Machine-learning estimates, not calculations

surrogate r2SCAN+rVV10 gives Nb3Pt(110)/LiB3O5(100) (remark: this method failed a lab check: work of separation) an ideal work of separation (W_sep) of 1.62 J/m2. surrogate r2SCAN+rVV10 predicts that the Bi(0001)/B-terminated Mo2B(001) (CuAl2 type) interface (remark: this method has passed no lab check, and failed one on pairs that react) has a separation work of 1.12 J/m2. surrogate r2SCAN+rVV10 predicts that Ti(10-11)/Pd3B(001) has an ideal work of separation (W_sep) of 4.34 J/m2. surrogate r2SCAN+rVV10 gives Bi2S3(100)/InGaSb2(100) [zincblende (110)] an ideal work of separation (W_sep) of 0.34 J/m2. surrogate r2SCAN+rVV10 predicts that Ni3Ge(110)/ScNbO4(010) (remark: this method failed a lab check: work of separation) has an ideal work of separation (W_sep) of 1.6 J/m2. surrogate r2SCAN+rVV10 gives Ag(110)/ZnGa2O4(111) (remark: this method failed a lab check: work of separation) an ideal work of separation (W_sep) of 1.75 J/m2. surrogate r2SCAN+rVV10 gives MgF2(100)/Ag2SiS3(001) an ideal work of separation (W_sep) of 0.26 J/m2. surrogate r2SCAN+rVV10 predicts that P63/m Ti3Se4(11-20) on Pnma PtSi(101) has an ideal work of separation (W_sep) of 1 J/m2. surrogate r2SCAN+rVV10 gives YPd3(100)/hexagonal Co(10-10) an ideal work of separation (W_sep) of 3.4 J/m2. surrogate r2SCAN+rVV10 gives SrTl(111)/HfO2(011) [Pbca] (remark: this method failed a lab check: work of separation) an ideal work of separation (W_sep) of 1.42 J/m2. surrogate r2SCAN+rVV10 predicts that P63/mmc Ru(10-11) on Fm-3m Na2Se(110) (remark: this method failed a lab check: work of separation) has an ideal work of separation (W_sep) of 1.37 J/m2. surrogate r2SCAN+rVV10 gives HoRh(110)/BaZnF4(010) (remark: this method failed a lab check: work of separation) an ideal work of separation (W_sep) of 1.06 J/m2. surrogate r2SCAN+rVV10 predicts that YPt2(100)/CaO(100) (remark: this method failed a lab check: work of separation) has an ideal work of separation (W_sep) of 1.21 J/m2. surrogate r2SCAN+rVV10 predicts that t-ZrO2(101)/Sc2O2S(0001) has an ideal work of separation (W_sep) of 2.3 J/m2. surrogate r2SCAN+rVV10 predicts that Im-3m Ta(100) on P63mc ZnO(11-20) (remark: this method failed a lab check: work of separation) has an ideal work of separation (W_sep) of 3.07 J/m2. surrogate r2SCAN+rVV10 gives ScGe2(021)/Nb3B4(001) an ideal work of separation (W_sep) of 3.71 J/m2.